| Crystal | Symmetry | Theory | Interband part of Im ε(ω) at a photon energy of 1 eV |
|---|---|---|---|
| TiMoCr2 | P4/mmm | ML-r²SCAN | 24 |
| La2Cr3SnGeC3 | No. 11 | ML-r²SCAN | 28 |
| C2Pt2Sn | No. 127 | ML-r²SCAN | 24 |
| WPd9Zn2 | No. 123 | ML-r²SCAN | 51 |
| Ga2IrPd2PtAu2 | P-3m1 | ML-r²SCAN | 37 |
| Na2Y2Ge3 | No. 63 | ML-r²SCAN | 16 |
| Cr4Ag3Ir3Rh2 | No. 164 | ML-r²SCAN | 60 |
| ZrWZn | No. 6 | ML-r²SCAN | 42 |
| SrMg6Ti3Au2 | R3m | ML-r²SCAN | 39 |
| Ca5PdMn4 | I4mm | ML-r²SCAN | 30 |
| ScZnRh4Si2 | No. 38 | ML-r²SCAN | 26 |
| TiRuSi2 | No. 63 | ML-r²SCAN | 32 |
| As3Se | C2/m | ML-r²SCAN+rVV10 | 11 |
| Hf12NbFe2Au3 | I-4m2 | ML-r²SCAN | 43 |
| MgNi5Al2 | No. 139 | ML-r²SCAN | 34 |
| Sc2AgMo3 | No. 187 | ML-r²SCAN | 46 |